{"formula": "Li₃YMg₄(111) slab", "sg": "P4/mmm, no. 123", "xc": "ML-r²SCAN", "work function [eV]": 3.33}
{"formula": "CaCe3N4", "sg": "P63/mmc", "case": "(20-21) surface", "xc": "ML-r²SCAN", "work function [eV]": 2.48}
{"formula": "Lu₅In₂O₂(011) slab", "sg": "Imma, no. 74", "xc": "ML-r²SCAN", "work function [eV]": 3.57}
{"formula": "SiTe₂(011̄2) slab", "sg": "P3̄m1, no. 164", "xc": "ML-r2SCAN+rVV10", "work function [eV]": 5.07}